Predictions of a model fitted to DFT (not first-principles results).

Calculations on glassy Al0.52La0.48O0.98N0.35 with ML-r²SCAN+rVV10 (remark: a learned potential made the glass) yield a ΔE_form of -2.91 eV/atom.
Calculations on ScPt3Ge (space group Pma2) with ML-r²SCAN yield a predicted energy gap of 0.00 eV.
With ML-r²SCAN with HSE06's shift, we obtain for glassy Ge61Te24Si15 (remark: a learned potential made the glass; this method failed a lab check) a predicted E_Tauc of 0.50 eV.
With ML-r²SCAN on a learned potential's paths, we obtain for oxygen diffusion via vacancies in C19H20O4 (space group P1) (ion charge: -2, path: the easiest) a migration energy barrier of 1.13 eV.
Calculations on Sr2CePuO6 (space group Pm) with ML-r²SCAN+U and HSE06 yield a static dielectric constant of 20.4.
With ML-r²SCAN+rVV10 with HSE06 band edges, we obtain for cubic HfN(100) deposited on cubic Si(100) (remark: this method failed a lab check) an electron barrier height of 0.82 eV.
Calculations on KCd2Cl5 (space group P21/m) with ML-G0W0 with spin-orbit coupling yield a predicted energy gap of 5.83 eV.
With ML-HSE, we obtain for the Ti_Al defect in Al2S3 (space group C2/m) (remark: further charges may be stable) a charge-state transition level (0/+1) referenced to the VBM of 0.95 eV.
With ML-r²SCAN, we obtain for BaB4N5H (space group P21/c) a m_h of 2.33 m_0.
With ML-r²SCAN+rVV10, we obtain for Ca4NiGa3 (space group Pnma) an intraband plasma frequency of 2.41 eV.
Calculations on amorphous Ag67Si33 oxynitride with 36% N with an ML model of a learned potential yield a volumetric mass density of 4.23 g/cc.
With ML-r²SCAN, we obtain for Mn3Ni2RhPt3 (space group Amm2) a bulk elastic modulus of 190 GPa.
With ML-r²SCAN, we obtain for CsAg2HfTe4 (space group Ama2) an E_f of -0.68 eV/atom.
Calculations on Sn solute in Ti at 700 K with ML-r²SCAN yield a grain boundary segregation free energy of -0.23 eV.
Calculations on the (1 1 0) facet of MgRh5AgZnGa4 (space group Imm2) with an ML model of the study of adsorption in HSE06 (starting from r²SCAN's structures) yield an E_ads(H) from HSE06 of -0.61 eV.
Calculations on the cubic Fe3O4(100)/hexagonal ZnO(10-10) interface with ML-r²SCAN+rVV10 (remark: this method failed a lab check) yield an interface separation energy of 1.68 J/m².
With ML-r²SCAN+rVV10, we obtain for monolayer HfS2 on NiTe2 a work of adhesion W_adh for rigid separation of 0.28 J/m².
With ML-r²SCAN+rVV10, averaged at 300 K, we obtain for Cs2Cr3Se4 (space group Cm) an average hole effective mass of 7.4 m_0.
With ML-r²SCAN, we obtain for Ca2Hf3In3Cu10Si4 (space group F-43m) an E_f of -0.32 eV/atom.
With ML-r²SCAN, we obtain for SrSbAu2As2 (space group Pmma) a shear elastic modulus of 21.5 GPa.
Calculations on SeCd7In16Br32 (space group C2/m) with ML-HSEsol yield an E_f of -0.81 eV/atom.
Calculations on Ti2SnO2 (space group P1) with ML-r²SCAN yield an E_f of -2.19 eV/atom.
Calculations on the β-Al0.5In0.25Ga1.25O3–β-AlIn0.25Ga0.75O3 heterointerface, strained to β-Al0.75In0.25GaO3 (010) with an ML model of a dielectric-dependent hybrid + spin-orbit coupling (remark: this method failed a lab check) yield an electron barrier from β-Al0.5In0.25Ga1.25O3 into β-AlIn0.25Ga0.75O3 of 0.39 eV.
Calculations on Ba3NbZn2O7 (space group P4) with ML-r²SCAN yield an optical permittivity ε_opt of 5.18.
Calculations on S on N's site in SrCa2Si3W3N12 (space group P63) (in the growth that favours it most) with ML-r²SCAN with HSE06 band edges (remark: further charges may be stable) yield a formation energy with the Fermi level at midgap of 1.77 eV.
Calculations on amorphous Zn53S28W19 oxide with ML-r²SCAN with HSE06's shift (remark: a learned potential made the glass; this method failed a lab check) yield a predicted E_Tauc of 4.50 eV.
Calculations on Mn2Cu2In3 (space group Cmmm) with ML-r²SCAN yield an intraband plasma frequency of 4.05 eV.
With ML-r²SCAN+rVV10, we obtain for glassy SiO2-SnO2-BaO-In2O3 (17.7 mol% SnO2, 13.5 mol% BaO and 4.2 mol% In2O3, balance SiO2) (remark: a learned potential made the glass) an elastic modulus of 66 GPa.
With ML-r²SCAN+rVV10, we obtain for the (1 0 1) facet of (Si3AsN3BrF7)(Si3AsN3F8)3 (space group P1) a surface energy per unit area of 0.22 J/m².
Calculations on the (10-14) facet of Y2Fe2Ge2C (space group R3m) with ML-GGA-PBEsol yield a surface energy per unit area of 1.66 J/m².
Calculations on the GaAs0.5625Sb0.4375–In0.5Al0.5As0.9375Sb0.0625 heterointerface, strained to GaAs0.125Sb0.875 (001) with ML-HSE06 + spin-orbit coupling (remark: this method failed a lab check) yield a hole barrier from GaAs0.5625Sb0.4375 into In0.5Al0.5As0.9375Sb0.0625 of 0.52 eV.
Calculations on glassy Al0.66Y0.21La0.13O1.25N0.17 with an ML model of a learned potential yield a volumetric mass density of 4.03 g/cc.